Estimated by a model fitted to DFT

When K on La's site next to Sb on Al's site in rhombohedral perovskite LaAlO3 is calculated with surrogate HSE06, the energy gain upon K_La(-2) + Sb_Al(0) → K_La–Sb_Al(-2) is 0.18 eV.

When the interstitial Mo atom in the +2 charge state in CaF2 (fluorite-type) is calculated with ML-estimated r2SCAN, the migration barrier is 2.14 eV.

We ran ML-estimated HSE06 on Al on Ge's site next to vanadium (V, which isn't a vacancy) on Ge's site in diamond-cubic Ge [Fd-3m] and found that its Eb for EF at the VBM (isolated defects minus complex) is 0.47 eV.

When the C interstitial carrying total charge +4 in bixbyite In2O3 is calculated with ML-estimated HSE06, the migration enthalpy is 1.74 eV.

We ran estimated HSE06 on a single Hf atom replacing C next to S occupying one C site in cubic diamond (C) and found that its neutral-state association energy is 0.76 eV.

We ran surrogate HSE06 on the C_i-Co_i complex in orthorhombic Si2N2O and found that its charge-conserving binding energy for C_i(+1) + Co_i(+2) → C_i–Co_i(+3) is -0.99 eV.

We ran ML-HSE06 on P substituting for Hf beside a Nb atom occupying a Hf site in monoclinic HfO2 (remark: shallow levels aren't counted) and found that its transition level above valence band (-1/-2) is 4.68 eV.

We ran ML-estimated HSE06 on O at an Al site beside F replacing an O atom in theta-Al2O3 [C2/m] (remark: shallow levels aren't counted) and found that its ε(+3/+2) − E_V is 0.11 eV.

We ran estimated HSE06 on a single Hf atom replacing Ga adjacent to interstitial N in wurtzite GaN [P63mc] and found that its binding energy (positive if they attract) (between neutral defects) is 2.07 eV.

When the Sc_Mo-Zn_Mo pair in 2H-MoS2 [P63/mmc] is calculated with estimated HSE06, the binding energy evaluated at mid-gap is 0.05 eV.

We ran estimated HSE06 on interstitial H in the first coordination shell of a single Re atom replacing Sn in rutile SnO2 [P42/mnm] (remark: shallow levels aren't counted) and found that its transition level below conduction band (+3/+2) is 0.96 eV.

We ran surrogate HSE06 on substitutional F on the Si sublattice next to Te replacing a Si atom in 4H-SiC [P63mc] and found that its binding energy of the complex formed via F_Si(+1) + Te_Si(+2) → F_Si–Te_Si(+3) is 0.29 eV.

We ran ML-estimated HSE06 on Ca on the Zn site paired with Sr in place of one Zn atom in zinc-blende ZnSe [F-43m] and found that its complex binding energy, Ca_Zn(0) + Sr_Zn(0) → Ca_Zn–Sr_Zn(0) is -0.05 eV.

We ran ML-HSE06 on a nearest-neighbor pair of Ta replacing a Ga atom and Mg in place of one Ga atom in 3C-GaP and found that its energy lowering upon pairing, Mg_Ga(-1) + Ta_Ga(0) → Mg_Ga–Ta_Ga(-1) is 0.1 eV.

We ran surrogate HSE06 on a nearest-neighbor pair of Sn replacing a Ga atom and a Sc_In substitution in InGaZnO4 [P2/m] (an ordered alloy) and found that its binding energy (positive if they attract) (between neutral defects) is 0.05 eV.

When the Zr-on-Si substitution as a nearest neighbour of Sb on the Si sublattice in α-quartz SiO2 is calculated with ML-estimated HSE06, the complex binding energy for total charge +1 is 0.08 eV.

When As atom at an interstitial site carrying total charge +3 in β-Si3N4 is calculated with ML-predicted HSE06, the migration enthalpy is 0.3 eV.

When Ca on Ga's site next to K on Ga's site in zinc-blende GaAs [F-43m] is calculated with ML-HSE06, the binding energy of the pair in charge state -1 is 0.27 eV.

We ran estimated r2SCAN on interstitially diffusing C in charge state -2 in GeO2 (rutile) and found that its long-range migration barrier is 1.8 eV.

When Co on interstitial sites carrying total charge +1 in TiO2 (rutile) is calculated with estimated r2SCAN, the energy barrier for diffusion (excluding formation) is 0.84 eV.

When a single Zr atom replacing In and substitutional Li on the In site on neighbouring sites in zinc-blende InP is calculated with ML-estimated HSE06, the Fermi-level-dependent binding energy at mid-gap is 0.63 eV.

When a nearest-neighbor pair of a Sc_Al substitution and magnesium in place of one aluminum atom in wurtzite AlN is calculated with ML-estimated HSE06, the neutral binding energy is 0.04 eV.

We ran ML-estimated HSE06 on S hopping via vacancies in LiTaO3 [R3c] (rhombohedral, on O's site, paired with a vacancy of O, charge 0) and found that its diffusion barrier is 3.94 eV.

We ran surrogate HSE06 on Sc on the Hf site beside a Na atom occupying a Zr site in HfZrO4 [Pc] (an ordered alloy) and found that its binding energy, neutral complex from neutral partners is 0.9 eV.